- AlAs0.1875Sb0.8125/In0.125Al0.875Sb on InP(001): ML-HSE06 with spin–orbit coupling (remark: this method failed a lab check) hole barrier from the first layer into the second -0.26 eV
- SrCPH₆I₃ in C2/c, No. 15: ML-DD-r2SCANH with spin-orbit coupling estimated band gap 5.73 eV
- Mg2OTe in Pmmn, at 300 K: ML-DFT-r2SCAN isotopically pure lattice thermal conductivity 4.7 W/(m K)
- trinickel silicide on an InGaAs₂ (001) substrate: ML-r2SCAN with HSE06 band edges (remark: this method failed a lab check) electron barrier 0.02 eV
- CsHf₃SiSn₃Tb₁₀Te₉ in I-4m2, No. 119: ML-r2SCAN+rVV10 shear modulus 30.6 GPa
- CuPSe₂ in P2₁/c, No. 14, (011) facet: ML-r2SCAN+rVV10 ionization potential 5.08 eV
- cadmium selenide/InₓAl₁₋ₓP (x = 0.75) interface, strained to InP (001): ML-HSE06 with spin–orbit coupling (remark: this method failed a lab check) hole barrier from the first layer into the second -0.21 eV
- Rb₂SrThO₄ (rubidium strontium thorium oxide) in P2/m, No. 10: ML-DFT-PBEsol formation energy -2.62 eV per atom
- Fm-3m GeTe(100) on Pnma TiSi(110): ML-r2SCAN+rVV10 (remark: this method failed a lab check) work of separation 1.51 J/m²
- Fe(110) on Ti2N(111) (anti-rutile structure): ML-r2SCAN+rVV10 (remark: this method failed a lab check) work of separation 3.54 J/m²
- Ag₂InGaS₄ (silver indium gallium sulfide) in I-4, No. 82, neutral missing S atom, sulfur-rich environment: ML-r2SCAN+rVV10 formation energy 2.28 eV
- Nb-Rh-Au compound Nb₅Rh₆Au in Immm, No. 71: ML-DFT-r2SCAN plasma frequency 3.27 eV
- CaRaS₄Si in P2₁/m, No. 11: ML-r2SCAN+rVV10 mean electron effective mass 0.82 electron masses
- CaCo2Fe(AsO4)3 in Imma, Ca migration by the interstitial mechanism, charge: 2, path: the easiest: ML-r2SCAN+U on a learned potential's paths migration barrier 0.39 eV
- HfZrAlSiOxNy glass (Hf:Zr:Al:Si = 41:32:18:9, O:N = 72:28): ML-r2SCAN+rVV10 (remark: a learned potential made the glass) formation energy -2.96 eV/atom
- gold (111) deposited on yttrium orthovanadate (100): ML-r2SCAN+rVV10 with HSE06 band edges (remark: this method failed a lab check) electron barrier 0.72 eV
- Y-In-Ir-Pt compound YIn₂Ir₂Pt in Cmmm, No. 65, (001) facet: ML-RPBE adsorption energy of H by RPBE -0.57 eV
- K3Au3Br8 in P31c: ML-r2SCAN+rVV10 formation energy -0.92 eV per atom
- SrHfₓSn₁₋ₓO₃ (x = 0.25)/strontium zirconate interface, strained to K₀.₅Ag₀.₅NbO₃ (001): an ML model of a dielectric-dependent hybrid with spin–orbit coupling (remark: this method failed a lab check) hole barrier from the first layer into the second -0.18 eV
- Fe₃Se (iron selenide) in P4/nmm, No. 129, (001) facet: ML-r2SCAN+rVV10 surface energy 0.20 J/m²
- Mg-Nb-Zn compound Mg₆Nb₂Zn in P4/nmm, No. 129: ML-DFT-r2SCAN mean linear thermal expansion at 300 K 15.4 ppm/K
- Tl₆CdF₈ (thallium cadmium fluoride) in Fm-3m, No. 225: ML-r2SCAN+rVV10 mean electron effective mass 0.54 electron masses
- NaSi3P3 in Pmc21: ML-DFT-r2SCAN mean lattice thermal conductivity with one isotope of each element at 300 K by the Boltzmann equation in r2SCAN 5.3 W/(m K)
- Zn-Ga compound Zn₂Ga in P6₃/mmc, No. 194, (21-30) facet: ML-DFT-r2SCAN work function 4.22 eV